Learned estimates of DFT results for known or invented materials:

Compound  Space group  Theory  Bulk modulus [GPa]
TiNaSbO$_{5}$  Pnma, No. 62  ML-PBEsol  105